Estimates, from a fitted model

The ML-estimated Debye temperature of Ga5TlS8 is generally given as 286 K.